Neural-network predictions for possibly hypothetical materials (not first-principles results)

Formula & Symmetry & Theory & Cohesion energy [eV per atom] \\
\hline
MgCoCuZn₂As₃ & P2₁/m, #11 & ML-r2SCAN+rVV10 & 3.16 \\
Sc3PSe2 & P63/mcm & ML-r2SCAN+rVV10 & 5.47 \\
KTaO(P₂O₇) & P2₁/c, #14 & ML-r2SCAN & 5.89 \\
SrGeZn2 & R-3m & ML-r2SCAN & 2.52 \\